Ag2Ga2SeS3 in C2, Br at the Se position (BrSe) by ML-DFT-HSE06 (remark: further charges may be stable) => (0/−1) thermodynamic transition level above the valence band edge 2.04 eV